crystal  symmetry  case  functional  remark  result
BaIn2O4  No. 227  -  ML-DFT (r2SCAN)  without LO-TO splitting  ω_max(Γ) 576 1/cm
K3Y2ScB2S7  C2/m  (110) surface  ML-r2SCAN+rVV10  -  ionization energy 4.02 eV
Se4SnSr3  No. 123  -  ML-r2SCAN+rVV10  -  effective mass of a hole (m*h) 0.139 mₑ
Pt5MgSb  P4/mmm  -  ML-hybrid DFT (HSE06)  -  predicted band gap 0.00 eV
NiIn3  Pm-3m  In and Ni on each other's sites, charge: 0  ML-DFT (r2SCAN)  -  energy cost of swapping two nearby atoms 1.60 eV
In0.1875Al0.75Ga0.0625As/In0.25Al0.75As on AlAs(001)  -  -  ML-HSE06 with spin–orbit coupling  this method failed a lab check  valence band offset Ev(In0.1875Al0.75Ga0.0625As) − Ev(In0.25Al0.75As) -0.03 eV
CCr3N2  No. 187  -  ML-DFT (r2SCAN)  -  heat of formation -0.33 eV atom⁻¹
Ge5Pt2Se2I2Br8  P-1  -  ML-r2SCAN+rVV10  -  me* 0.81 mₑ
interface of KTaxNb1−xO3 (x = 0.75) with KTaxNb1−xO3 (x = 0.25) on a (001) KTaO3 substrate  -  -  an ML model of a dielectric-dependent hybrid with spin–orbit coupling  this method failed a lab check  conduction band offset Ec(KTa0.25Nb0.75O3) − Ec(KTa0.75Nb0.25O3) -0.35 eV
CuO5TaTi  No. 12  -  ML-hybrid DFT (HSE06)  -  ion-clamped dielectric constant 4.54
amorphous Ta53Al42Zr5 oxide  -  -  ML-r2SCAN with HSE06's shift  a learned potential made the glass; this method failed a lab check  predicted E_Tauc 4.87 eV
Zr3Sc6Al7Pd  P4/nmm  -  ML-hybrid DFT (HSE06)  -  predicted band gap 0.00 eV